A fitted model's guesses for known or invented materials (not calculations)

Formula & Space group & Case & Theory & Remark & Transition level above valence band (+1/0) [eV] \\
\hline
Ba1 Mg3 N4 Ti1 & Cm, #8 & La-on-Ba substitution & ML-HSE06 & further charges may be stable & 2.94 \\
C19H20O & Cmc2_1, #36 & F-on-O substitution & ML-r2SCAN+rVV10 with HSE06 band edges & further charges may be stable & 0.82 \\
antimony selenide (Sb2Se3) & C2/m, #12 & Br-on-Se substitution & ML-HSE06 & further charges may be stable & 0.82 \\
Fe1 Pt1 Sn2 Ta2 & I-42d, #122 & N-on-Sn substitution & ML-r2SCAN with HSE06 band edges & further charges may be stable & 0.35 \\